Estimated by a model fitted to DFT

* P63/mmc Os(10-10) on I-42d CuGaSe2(101): surrogate r²SCAN+rVV10 (remark: this method failed a lab check: work of separation) ideal work of separation (W_sep) 2.11 J/m^2
* NiB(010)/Ga(111) interface: surrogate r²SCAN+rVV10 ideal work of separation (W_sep) 2.21 J/m^2
* ZnV2O6(001)/CaMg2N2(0001) interface: surrogate r²SCAN+rVV10 ideal work of separation (W_sep) 1.19 J/m^2
* Pm-3m CoAl(110) on P4/mmm TiAl(110): surrogate r²SCAN+rVV10 ideal work of separation (W_sep) 3.67 J/m^2
* CoSn(10-10)/Ag2ZnSiS4(010) interface: surrogate r²SCAN+rVV10 (remark: this method failed a lab check: work of separation) ideal work of separation (W_sep) 1.16 J/m^2
* Cu3Au(111)/B-terminated CuAl2-structured Ta2B(001) interface: surrogate r²SCAN+rVV10 (remark: this method has passed no lab check, and failed one on pairs that react) separation work 3.41 J/m^2
* I4/mmm In(110) on I-42d AgAlTe2(101): surrogate r²SCAN+rVV10 (remark: this method failed a lab check: work of separation) ideal work of separation (W_sep) 0.64 J/m^2
* Ru5Si3(100)/RbTmO2(10-14) interface: surrogate r²SCAN+rVV10 (remark: this method failed a lab check: work of separation) ideal work of separation (W_sep) 1.55 J/m^2
* Sb2S3(100)/SrTiO3(110) interface: surrogate r²SCAN+rVV10 ideal work of separation (W_sep) 0.58 J/m^2
* B13C2(0001)/LiO(0001) interface: surrogate r²SCAN+rVV10 (remark: this method failed a lab check: work of separation) ideal work of separation (W_sep) 2.16 J/m^2
* BaAg2(011)/TlAgTe(101) interface: surrogate r²SCAN+rVV10 (remark: this method failed a lab check: work of separation) ideal work of separation (W_sep) 1.11 J/m^2
* HfMo2(110)/SnWO4(010) interface: surrogate r²SCAN+rVV10 (remark: this method failed a lab check: work of separation) ideal work of separation (W_sep) 2.25 J/m^2